Values estimated by a neural network for materials that may not exist.

Crystal, Space group, Functional, Imaginary part of the dielectric constant due to interband transitions at 3 eV
Sr2AgAu6Ge, C2/m, ML-r2SCAN, 6.09
ZrTa2Nb27Ru14, P4_2/mmc, ML-r2SCAN, 22.4
Ba3Nb3Si2Ni3Te4, P2_1, ML-r2SCAN, 11.5
La2Rh2LiSi3, Amm2, ML-r2SCAN, 11.5
La6Pd13Cd4, Im-3m, ML-r2SCAN, 12.9
MgRhGeAu, F-43m, ML-r2SCAN, 12.4
TeAlO2, R-3m, ML-r2SCAN, 2.23
LaAu2C, Pbam, ML-r2SCAN, 8.2
Ti2Pd4Pt3, C2/m, ML-r2SCAN, 23.9
CaInGa3, Pmn21, ML-r2SCAN, 17.5
SrScV2Sb2Se4S4, P3m1, ML-r2SCAN+rVV10, 9.1
TaRu2Pd5, Fmm2, ML-r2SCAN, 20.2